Q: What does ML-RPBE give for the (111) surface plane of MgAl₄InCu₂ (space group No. 221)?
A: The E_ad of C using RPBE is 2.99 eV.

Task: estimate the ML-r2SCAN meta-GGA result for Mg₂ZrSiHgTe₇ (space group No. 9) (remark: without LO-TO splitting).
Answer: top zone-centre optical mode 368 1/cm

Task: estimate the ML model of a dielectric-dependent hybrid + spin-orbit coupling result for PbSnO3/AgSbO3 on NdScO3(001) (remark: this method failed a lab check).
Answer: VBM of PbSnO₃ relative to AgSbO₃ -0.14 eV

Task: estimate the ML-HSE06 hybrid DFT result for AgZnFeF₆ (space group No. 160).
Answer: high-frequency dielectric constant 2.42

Task: estimate the ML-r2SCAN meta-GGA result for a-SiO₂/a-HfO₂ (oxide layer: 75% W + 25% Lu) (remark: a learned potential made the glass; this method failed a lab check; the HfO2 is largely crystalline).
Answer: V_th shift -0.123 V

Task: estimate the ML-r²SCAN+rVV10 result for the (113̄) surface plane of Li₂Ca₆Mg₃HfS₁₂ (space group No. 8).
Answer: surface energy per unit area 0.66 J/m2

Q: What does ML-r²SCAN+rVV10 give for bilayer Hf5P2Te4 (remark: this method failed a lab check)?
A: The work of adhesion (W_ad) is 0.379 J/m2.

Q: What does ML-r2SCAN meta-GGA give for amorphous Ta59Al41 oxynitride with 17% N (remark: a learned potential made the glass)?
A: The energy of formation (E_form) is -2.62 eV atom⁻¹.

Q: What does an ML model of the study of adsorption in HSE06+D4 (starting from r²SCAN's structures) give for the (101) surface plane of TaRuSi (space group No. 46)?
A: The E_ads of CO (HSE06+D4) is -2.50 eV.

Q: What does ML-r²SCAN+rVV10 give for Cs₄MnAs₂S₈ (space group No. 2)?
A: The hole effective mass m_h* is 19.2 m₀.

Task: estimate the ML-HSE06 hybrid DFT result for ScDyN₂ (space group No. 62).
Answer: high-frequency dielectric constant 7.17

Q: What does ML-r2SCAN meta-GGA give for Zr₂Au₆Ga (space group No. 12)?
A: The formation energy per atom is -0.47 eV atom⁻¹.

Task: estimate the ML model of the study of adsorption in HSE06 (starting from r²SCAN+rVV10's structures) result for the (211̄) surface plane of FrRb₂InNi₂O₆ (space group No. 15).
Answer: ΔE_S* (HSE06) -0.06 eV

Task: estimate the ML-r²SCAN+rVV10 with HSE06 band edges result for GaSe monolayer contacted by Cd (0001) (remark: this method failed a lab check).
Answer: Schottky barrier to the conduction band 0.51 eV

Task: estimate the ML-r²SCAN+rVV10 result for a neutral silver monovacancy in In₃Si₃Ag₇Te₃S₁₁ (space group No. 107) (silver chemical potential at its upper limit).
Answer: ΔE_f 0.51 eV

Q: What does ML-r²SCAN+rVV10 with HSE06 band edges give for a fcc Al (100) contact on cubic GaAs (110) (remark: this method failed a lab check)?
A: The Schottky barrier to the conduction band is 0.63 eV.

Q: What does ML-HSE06 hybrid DFT give for SrCa7Ti7H4N16 (space group I41/amd)?
A: The high-frequency dielectric constant is 5.96.

Task: estimate the ML-r2SCAN meta-GGA result for LaScGeS₂O₃ (space group No. 15).
Answer: formation energy per atom -2.59 eV atom⁻¹

Task: estimate the ML-r2SCAN meta-GGA result for MgMn5Se6 (space group C2/m) (remark: without LO-TO splitting).
Answer: top zone-centre optical mode 232 1/cm

Q: What does ML-r2SCAN meta-GGA give for a-GeTeS (atomic ratio Ge:Te:S = 33:14:53) (remark: a learned potential made the glass)?
A: The DC dielectric constant is 8.6.

Task: estimate the ML-r²SCAN+rVV10 result for a-Hf–Zr–Al–O–N (28.3 at.% Hf, 8.2 at.% Zr, 2.3 at.% Al, 30.6 at.% O and 30.6 at.% N) (remark: a learned potential made the glass).
Answer: formation energy relative to the pure elements -2.66 eV atom⁻¹

Q: What does ML-r²SCAN+rVV10 give for a-Si–Sr–Zr–O (24.1 at.% Si, 9.5 at.% Sr, 2.9 at.% Zr and 63.5 at.% O) (remark: a learned potential made the glass)?
A: The formation energy relative to the pure elements is -3.15 eV atom⁻¹.

Task: estimate the ML-RPBE result for the (111) surface plane of Sr₄Ga₅PtAu₂ (space group No. 15).
Answer: E_ad of N using RPBE -0.06 eV

Q: What does ML-r²SCAN+rVV10 give for scheelite-type NaReO₄?
A: The formation energy per atom is -1.99 eV atom⁻¹.

Q: What does ML-r2SCAN meta-GGA give for the (011) surface of Sr2MnOS3 (space group C2) (from the bulk band edges)?
A: The VBM depth below vacuum is 4.85 eV.

Q: What does ML-r²SCAN+U+rVV10 give for Sr₃Co₂O₅I₂ (space group No. 139)?
A: The shear modulus μ is 32.8 GPa.

Task: estimate the ML-r²SCAN+rVV10 result for amorphous Ta47Si29B24 oxide (remark: a learned potential made the glass).
Answer: material density 4.88 g/cm³

Q: What does ML-r²SCAN+rVV10 give for a-Si–Ge–O–N (28.6 at.% Si, 5.4 at.% Ge, 62 at.% O and 4 at.% N) (remark: a learned potential made the glass)?
A: The modulus of elasticity is 72 GPa.

Task: estimate the ML-r²SCAN with HSE06 band edges result for the TaMoN/6H-SiC (0001) interface (remark: this method failed a lab check).
Answer: Schottky barrier to the conduction band 0.88 eV

Task: estimate the ML-r²SCAN+rVV10 with HSE06 band edges result for a cubic ZnGa₂O₄ (100)/rhombohedral RbLaSe₂ (0001) heterostructure.
Answer: VBM of ZnGa₂O₄ relative to RbLaSe₂ -3.35 eV

Q: What does ML-r2SCAN meta-GGA give for the (011̄2) surface plane of LaMgAgAs₂ (space group No. 156)?
A: The surface energy per unit area is 0.72 J/m2.

Task: estimate the ML-HSE06 hybrid DFT result for GeYOF₅ (space group No. 1).
Answer: predicted bandgap 6.83 eV